Approximate values from a learned model:

Formula & Symmetry & System & Functional & Remark & Result \\
\hline
glassy Hf–Sr–Ta–O (21.3 at.% Hf, 10.5 at.% Sr, 4.3 at.% Ta and 63.9 at.% O) & - & - & ML-r²SCAN & a learned potential made the glass & static dielectric constant 16.5 \\
hexagonal PdNdSb & P6_3/mmc, hexagonal & (10-11) slab & ML-r²SCAN & - & oxygen adsorption energy calculated with the r²SCAN functional -1.80 eV \\
Pb2Cu3InO7 & Pmmm & - & ML-r2SCAN+rVV10, from the Fermi surface & - & mean plasma energy ħω_p 1.69 eV \\
Sc in Cu at 800 K & - & - & ML-r²SCAN & - & intergranular segregation free energy -0.79 eV \\
monolayer α-In2Se3 (tetrahedral In down) on Ti3C2Cl2 & - & - & ML-r2SCAN+rVV10 & - & ideal work of separation (unrelaxed) 0.22 J/m^2 \\
monoclinic Zr4Hf9BaN18 & C2/m, monoclinic & (100) slab & ML-r²SCAN & - & valence band maximum below the vacuum level 2.80 eV \\
orthorhombic V2NbSb & Pmna, orthorhombic & - & ML-r²SCAN & - & bulk modulus 176 GPa \\
Cu3SiBi3Te5Se2 & P-4 & Tm on Cu's site, in the growth that favours it most & ML-r2SCAN+rVV10 with HSE06 band edges & further charges may be stable & E_form (EF at midgap) 2.31 eV \\
a-La0.5Y0.5O1.09N0.27 on top of Si & - & - & ML-r2SCAN with hybrid band edges & a learned potential made the glass; this method failed a lab check & conduction band discontinuity (La0.5Y0.5O1.09N0.27 relative to Si) 1.11 eV \\
monoclinic InZnAgS3 & Cm, monoclinic & (010) slab & ML-r²SCAN & - & surface formation energy 0.44 J/m^2 \\
triclinic Nd2CuSe2O14Te2 & P-1, triclinic & (010) slab, from the bulk band edges & ML-r2SCAN+U & 4f levels left out & valence band maximum below the vacuum level 6.97 eV \\
Zn8Cd16Te16Se7S & P21/c & - & ML-r2SCAN+rVV10 & - & estimated band gap 1.14 eV \\
U3Ga5H2O17 & P-1 & at 300 K & ML-r²SCAN & - & lattice thermal conductivity κ_pure of isotopically pure material 3.8 W/(m K) \\
rhombohedral YBr3 & R-3, rhombohedral & (10-11) slab, from the bulk band edges & ML-HSE06 & - & valence band maximum below the vacuum level 8.35 eV \\
Fd-3m ScNi2(100) on Fm-3m Li2Se(111), fit 2 & - & - & ML-r2SCAN+rVV10 & this method failed a lab check & interface separation energy 1.03 J/m^2 \\
In0.0625Al0.9375As0.25Sb0.75/Al0.1875Ga0.8125As0.875P0.125 heterojunction, pseudomorphic on GaAs(001) & - & - & ML-HSE06 with spin–orbit coupling & this method failed a lab check & conduction-band edge of Al0.1875Ga0.8125As0.875P0.125 above that of In0.0625Al0.9375As0.25Sb0.75 0.21 eV \\